Surrogate-model predictions

With ML-r2SCAN+rVV10, we obtain for tetragonal TiAl(101)/tetragonal TiSb2(112) a work of separation per unit area of 2.54 J/m².

Calculations on orthorhombic HfTe5(010)/rhombohedral MgAl2Se4(0001) with ML-r2SCAN+rVV10 (remark: this method failed a lab check: work of separation) yield a work of separation per unit area of 0.2 J/m².

Calculations on tetragonal SrMoO4(001)/cubic ZnSe(100) with ML-r2SCAN+rVV10 yield a work of separation per unit area of 0.76 J/m².

With ML-r2SCAN+rVV10, we obtain for cubic ScS(100)/rhombohedral Y2C(0001) a work of separation per unit area of 1.37 J/m².